Within ML-r2SCAN+rVV10 with HSE06 band edges, monoclinic Bi2O3 (11-1)/cubic Ge (110), lattice match 2 is found to have a valence band discontinuity ΔE_v (positive if higher in Bi2O3) of -2.16 eV.
tetragonal SnO2 (110)/cubic ZnTe (110) was studied in ML-r2SCAN+rVV10 with HSE06 band edges, where its valence band discontinuity ΔE_v (positive if higher in SnO2) equals -2.85 eV.
Within ML-r2SCAN+rVV10 with HSE06 band edges, cubic BaF2 (110)/trigonal MgO2H2 (0001) is found to have a valence band discontinuity ΔE_v (positive if higher in BaF2) of -2.04 eV.
Pmc21 AlGaN2(010) [wurtzite (10-10)] on Pnma SrGd2O4(001) was studied in ML-r2SCAN+rVV10 with HSE06 band edges (remark: 4f levels left out), where its valence band discontinuity ΔE_v (positive if higher in AlGaN2) equals 0.63 eV.
orthorhombic SrZnO2 (001)/rhombohedral Bi2Te2Se (0001) was studied in ML-r2SCAN+rVV10 with HSE06 band edges, where its valence band discontinuity ΔE_v (positive if higher in SrZnO2) equals -1.15 eV.
Within ML-r2SCAN+rVV10 with HSE06 band edges, P-3m1 MgO2H2(0001) on P41212 SiO2(001), fit 2 is found to have a valence band discontinuity ΔE_v (positive if higher in MgO2H2) of 0.96 eV.
cubic PbSe (110)/orthorhombic Zn2SnO4 (100) [spinel (110)] was studied in ML-r2SCAN+rVV10 with HSE06 band edges, where its valence band discontinuity ΔE_v (positive if higher in PbSe) equals 2.39 eV.
orthorhombic Ag2SiO3 (001)/cubic InP (110) was studied in ML-r2SCAN+rVV10 with HSE06 band edges, where its valence band discontinuity ΔE_v (positive if higher in Ag2SiO3) equals -0.79 eV.
rhombohedral SnSb2Te4 (0001)/orthorhombic Al2TiO5 (011) was studied in ML-r2SCAN+rVV10 with HSE06 band edges, where its valence band discontinuity ΔE_v (positive if higher in SnSb2Te4) equals 3.00 eV.
Within ML-r2SCAN+rVV10 with HSE06 band edges, cubic CaO (100)/cubic RbBr (100) is found to have a valence band discontinuity ΔE_v (positive if higher in CaO) of 1.48 eV.
Within ML-r2SCAN+rVV10 with HSE06 band edges, cubic InSb (110)/orthorhombic Sb2S3 (100) is found to have a valence band discontinuity ΔE_v (positive if higher in InSb) of 1.23 eV.
cubic AlP (110)/orthorhombic Zn2SnO4 (011) [spinel (111)] was studied in ML-r2SCAN+rVV10 with HSE06 band edges, where its valence band discontinuity ΔE_v (positive if higher in AlP) equals 1.55 eV.